# Learned estimates of DFT results for materials that may not exist

According to ML-r2SCAN with HSE06 band edges, the O self-interstitial in Ca3 Nb1 O9 Zr2 (Cmcm, No. 63) (remark: further charges may be stable) has a transition level above valence band (+1/0) of 0.21 eV.
At the ML-r2SCAN with HSE06 band edges level, a Nd-for-Ca substitution in Ag1 Ca1 S3 Sc1 (P21/m, No. 11) (remark: further charges may be stable; 4f levels left out) shows a transition level above valence band (+1/0) of 1.50 eV.
According to ML-HSE, a F-for-O substitution in Ba1 Ca5 O6 (C2/m, No. 12) (remark: further charges may be stable) has a transition level above valence band (+1/0) of 4.66 eV.
According to ML-HSE, Cl on S's site in RbErS2 (R-3m) (remark: further charges may be stable; 4f levels left out) has a transition level above valence band (+1/0) of 3.22 eV.
According to ML-HSE, Pr on Sb's site in CdSbO2I (P21/m) (remark: further charges may be stable; 4f levels left out) has a transition level above valence band (+1/0) of 0.14 eV.
According to ML-r2SCAN with HSE06 band edges, the Ba self-interstitial in Ba1 La1 O5 Sb1 (P-1, No. 2) (remark: further charges may be stable) has a transition level above valence band (+1/0) of 3.65 eV.
According to ML-r2SCAN+rVV10 with HSE06 band edges, an O-for-Zn substitution in Ag1 Ga1 Te3 Zn1 (Cm, No. 8) (remark: further charges may be stable) has a transition level above valence band (+1/0) of 0.01 eV.
At the ML-DD-RSH-CAM level, antisite K on the Ca sublattice in Al1 Ca2 K1 O4 (I-42m, No. 121) (remark: further charges may be stable) shows a transition level above valence band (+1/0) of 1.48 eV.
At the ML-r2SCAN+rVV10 with HSE06 band edges level, Er on Ca's site in Ca6Sb2AsP (P21/c) (remark: further charges may be stable; 4f levels left out) shows a transition level above valence band (+1/0) of 1.64 eV.
At the ML-HSE level, antisite Si on the Zn sublattice in chalcopyrite ZnSiN2 (remark: further charges may be stable) shows a transition level above valence band (+1/0) of 4.10 eV.
According to ML-r2SCAN with HSE06 band edges, an In-for-Cd substitution in Be2 Cd1 Se3 (Fdd2, No. 43) (remark: further charges may be stable) has a transition level above valence band (+1/0) of 2.61 eV.
According to ML-r2SCAN+rVV10 with HSE06 band edges, an In-for-Cd substitution in Cd4 Se3 Te1 (P-43m, No. 215) (remark: further charges may be stable) has a transition level above valence band (+1/0) of 1.39 eV.